These calculated values have been blurred a little, so none is exact

A Mg-on-Hf substitution paired with an interstitial Li atom (Mg_{Hf}–Li_{i}) in monoclinic HfO2 was studied in approximate hybrid DFT (HSE06), where its E_bind for neutral pair from neutral constituents (positive if bound) equals 4.58 eV.